# Machine-learning estimates (not calculations)

Formula & Symmetry & Method & Result \\
\hline
Bi2AlCrO6 & R3 & ML-HSE06 & electronic permittivity 5.58 \\
LaZnAsO & P63mc & ML-r²SCAN & electronic permittivity 8.6 \\
MnMgCaF6 & P-31c & ML-r²SCAN+U+rVV10 & estimated band gap 4.85 eV \\
BaBi2S4 & Cc & ML-r²SCAN+rVV10 & estimated band gap 1.71 eV \\